README: all listed values are machine-learned estimates of what the stated method would give and should not be cited as calculations or measurements. Some random noise has been added.

Applied to the complex formed by a Cl-on-P substitution and an Ag interstitial (Cl_{P}–Ag_{i}) in zinc-blende gallium phosphide (#216), estimated HSE06 gives the pair binding energy for neutral defects (positive if bound) as 0.8 eV.
Estimated binding energy for neutral pair from neutral constituents (positive means attraction) for a tellurium substitutional adjacent to an interstitial fluorine atom in diamond cubic elemental silicon (estimated HSE06): about 1.35 eV.
As for the F_i defect added to the SiV complex in diamond-cubic germanium (Fd-3m, cubic), the interstitial binding energy (relative to the existing neutral cluster and a distant neutral interstitial, positive if bound) with estimated HSE06 comes out at 2.81 eV.
Estimated binding energy Eb (neutral pair from neutral constituents, positive if bound) for a Cr–Nb defect pair (Cr_Si–Nb_i) in zinc-blende Si0.5Ge0.5 (ordered alloy) (estimated HSE06): 2.4 eV.
Going by estimated r2SCAN, the interfacial work of separation for TiN (001) on rhenium diboride-type ReB$_{2}$ (11-20) with F at 0.29 monolayer coverage between them (remark: not checked against measurements) should be 0.5 J/m².
The estimated r²SCAN+rVV10 value of the relaxed work of separation (cost per unit area of detaching the film, with the impurity on the more favourable face) for a layer of Re (0001) on a substrate of anti-anatase-type Mo$_{2}$N (001) with 12.2 atoms of Cl per square nanometre sandwiched between them (remark: this method has passed no lab check, and failed one on pairs that react) is about 2.04 J/m².
Density functional theory with estimated r2SCAN puts the interface segregation energy (lowest-energy interface site minus semiconductor bulk site) for interstitial Sc sitting between the V$_{3}$Ge film and the Si (111) surface (remark: an idealized interface) at -2.72 eV.
The relaxed work of separation for the Mo (110)/ζ-Fe2N-type W$_{2}$C (111) interface after the addition of C at 0.43 monolayer coverage (remark: this method has passed no lab check, and failed one on pairs that react), according to estimated r²SCAN+rVV10, is 4.9 J/m².
Our estimated r2SCAN estimate of the dopant segregation energy (best interface site relative to the semiconductor interior, negative if the interface is preferred) for a single Pd interstitial in the interfacial region of Nb$_{2}$Se (relaxed from COD 2106860)/Si (100) (remark: an idealized interface) is -0.9 eV.
The estimated HSE06 data give the pair binding energy (> 0 is attractive) for neutral pair from neutral constituents for interstitial Co next to interstitial Ni in C (Fd-3m) as 4.7 eV.
The estimated HSE06 value of the association energy for neutral defects (positive means attraction) for the Br_Si-Co_Si associate in Si is 2.3 eV.
The binding energy (positive if they attract) (between neutral defects) obtained with estimated HSE06 for the ($\mathrm{Al_{Ge}}$–$\mathrm{Fe_{Ge}}$) defect complex in zinc-blende Si$_{0.5}$Ge$_{0.5}$ (ordered alloy phase) is 0.6 eV.
